# Output of a DFT surrogate

[ML-r2SCAN+rVV10] CuPS2 (Pnma): energy spacing of the two uppermost valence bands = 0.002 eV